Surrogate-model predictions

Within ML-r2SCAN+rVV10, P-6m2 WC(11-20) on Cmcm Ta3N5(001) (remark: this method failed a lab check: work of separation) is found to have a work per unit area to separate the interface into two free surfaces of 3.8 J/m². Within ML-r2SCAN+rVV10, rhombohedral CsGeI3 (11-20) covered by cubic Ag (100) (remark: this method failed a lab check: work of separation) is found to have a work per unit area to separate the interface into two free surfaces of 0.5 J/m².